Estimates for ideal, clean interfaces

Within surrogate r2SCAN+rVV10, iron (110) bonded to yttrium oxide (110) (remark: this method failed a lab check: a work of adhesion's change between two substrates) is found to have an interface separation energy of 1.23 J m-2.
Within surrogate r2SCAN+rVV10, P6/mmm NbAu2(11-20) on C2/c ZrMo2O8(001) (remark: this method failed a lab check: work of separation) is found to have a work of separation per unit area of 1.56 J m-2.